Learned estimates of DFT results for real and hypothetical materials (not first-principles results).

With ML-r2SCAN meta-GGA, we obtain for CdTe(001) contacted by NiB an energy per unit interface area of 1.05 J/m2.